Estimates for ideal, clean interfaces

Within ML-predicted r²SCAN+rVV10, BeO2H2 (011) covered by Cu2HgSiTe4 (001) is found to have a work of separation per unit area of 0.38 J m-2.
Within ML-predicted r²SCAN+rVV10, zinc chloride (010) covered by indium arsenide (100) is found to have a work of separation per unit area of 0.91 J m-2.